Estimates, from a fitted model

For each compound: ML-estimated lattice constant c [angstroms]; ML-estimated shear modulus [GPa]
I4/mmm ZrNi2Ga5, 10.0, 68
I41/a KPr(MoO4)2, 12.6, 28.5
P-6c2 CaV3AgO9, 7.0, 25.7
I4mm LuSi3Cu, 13.4, 62
R-3m ErZnGaO4, 24.1, 65
P-62m Gd0.05Y0.95PtMg, 4.56, 28.3
P63/mmc Cr2GeN, 11.2, 84
I4/mcm PrNi0.9Fe8.1Si4, 9.6, 78
P63/mmc Nd1.9Ho0.1Fe3Ge, 9.6, 39.6
I4/mmm HoGe0.4Si1.6Ru2, 10.6, 75
P42/mnm Ge2MoO6, 7.1, 112
P-3m1 Al2.9Ge0.1Ni2, 6.2, 91
P63/mmc Sr2.97Ca0.03ErRu2O9, 13.2, 56
I4/mmm PrGd2Si2, 9.3, 42.8
I4/mmm MoSi1.6Ca0.4, 7.3, 96
P-421m Ba2CoGe2S6O, 6.2, 20.4
I4/mcm Dy5Se3, 10.3, 35.3
R-3 CoSc7Br11.88Cl0.12, 12.8, 14.3
P-421m Ca2FeGe2O7, 5.7, 26.5
P42/nnm Ti3Ag2Ge3, 5.8, 65
I4/mmm KMn2S2, 11.5, 17.9
R-3m LiAl0.55Co0.45O2, 15.8, 102
P63/mmc WCoSi2, 9.1, 114
P63/mmc SmNaSn, 7.2, 29.2
I-4 Fe0.9Ni2.1P, 3.92, 65
P4/nmm CsMgSb, 8.5, 13.3
P4mm BaErFeNiO5, 8.0, 65
scheelite-type LiGdF4, 10.0, 33.4
P4/mbm Hf2InCo2, 3.68, 63
P63mc ScInSn, 7.5, 34.3
P63/mmc CaCu0.5AsPd0.5, 11.7, 36.8
I4/mcm Ta5SiSn2, 6.7, 87